Estimated by a model fitted to DFT

ML-r²SCAN+rVV10 run on Pnnm CuSe2(001) on P-3m1 Ta2C(10-10) finished: work of interfacial separation = 4.4 J/m²
ML-r²SCAN+rVV10 run on Cmcm YSi(001)/P42/mnm SnO2(100) junction (remark: this method failed a lab check: work of separation) finished: work of interfacial separation = 2.04 J/m²
ML-r²SCAN+rVV10 run on Pnma SrZnO2(101)/R-3m CdCl2(0001) junction finished: work of interfacial separation = 0.36 J/m²
ML-r²SCAN+rVV10 run on Pna21 BiInO3(010) on P63/mmc MoSe2(0001) finished: work of interfacial separation = 0.39 J/m²